We used a machine-learned model to estimate what the named method would give for every value below; these are not calculations or measurements. Some random noise has been added.

For Zn at an interstitial site and interstitial Nb on neighbouring sites in rutile GeO2 (remark: all defects neutral), the defect-defect binding energy at the estimated HSE06 level of theory is -0.1 eV.
The solute segregation energy (energy with the dopant at its preferred interface site less that with it in the semiconductor) obtained with estimated r2SCAN for interstitial N at the boundary between SiGe(001) and a film of amorphous Dy0.9Si0.1O1.55 (remark: an idealized interface; a learned potential made the glass) is -1.23 eV.
For fluorite CeO2 containing P occupying one O site and Fe at an interstitial site as nearest neighbours, the neutral-pair binding energy (positive when the pair is more stable than its separate neutral parts) at the estimated HSE06 level of theory is about 3.1 eV.
Question: For an extra O atom between lattice sites bound to a vacancy with one Se on neighbouring lattice sites in germanium (remark: all defects neutral), what is the stepwise interstitial binding energy in estimated HSE06? Answer: 1.86 eV.
The entry for the dopant-decorated vacancy S3SeV in germanium (remark: all defects neutral) records the estimated HSE06 total binding energy as about 8.5 eV.
With exchange and correlation described by estimated HSE06, the interstitial-to-cluster binding energy for a vacancy with four B on neighbouring lattice sites in germanium after capturing one Li atom in an interstitial position (remark: all defects neutral) is 2.1 eV.
The predicted best-site segregation energy (interface minus semiconductor interior) for one vanadium atom in an interstitial position at the interface of Si(111) with an overlayer of Gd5Si3 (remark: an idealized interface), using estimated r2SCAN, is -1.6 eV.
[estimated r2SCAN+rVV10] The relaxed separation work (lower of the values for leaving the impurity on the film or on the substrate) for Y2Si2O7(110) (thortveitite structure) covered first with 1.0e15 P atoms per square centimetre and then with Mo(110) (remark: this method failed a lab check: a work of adhesion's change between two substrates) is 0.59 J/m2.
The estimated r2SCAN prediction for the work of separation (relaxed separated slabs minus the joined interface, per unit area, with the impurity on its preferred side) of Pd(001) in contact with W2C(111) (ζ-Fe2N structure) across an interface containing H at 0.43 monolayer coverage (remark: not checked against measurements) is about 2.8 J/m2.
Estimated r2SCAN predicts the interfacial segregation energy for Ga substituting for Si where Hf meets Si(001) (remark: an idealized interface) to be -1.00 eV.
In the case of the Rh(001)/corundum-type Al2O3(0001) junction incorporating 1.1e15 atoms/cm² of N (remark: this method failed a lab check: a work of adhesion's change between two substrates), the work of separation after relaxation from estimated r2SCAN+rVV10 is 1.2 J/m2.
Q: What is the estimated HSE06 binding energy for substitutional Pd on the Si site immediately neighbouring Zn occupying one Si site in SiGe (F-43m) (remark: all defects neutral)? A: 0.5 eV.
Entry for monolayer MoTe2 containing the Te monovacancy and the Se-on-Mo substitution as nearest neighbours: estimated HSE06 defect-pair binding energy (all species neutral, positive for attraction) = 2.8 eV.
Entry for the Li_i defect and the Sb-on-Ga substitution side by side in zinc-blende GaAs: estimated HSE06 neutral-pair binding energy (positive when the pair is more stable than its separate neutral parts) = 0.2 eV.
Q: What is the estimated r2SCAN segregation energy (final minus initial energy as the dopant leaves the semiconductor interior for the best interface site) for one S atom in an interstitial position at the boundary between Si(110) and a film of Nb3Pt (remark: an idealized interface)? A: -1.7 eV.
We report the estimated HSE06 total binding energy for a vacancy decorated with one N and three Ga on adjacent substitutional sites in silicon (remark: all defects neutral) as 5.8 eV.
System: a pair of adjacent defects in BAs (F-43m) comprising a vacancy left by a missing B atom and Zr occupying one B site; functional: estimated HSE06; binding energy (neutral pair relative to its separate neutral parts, positive if bound): 2.6 eV.
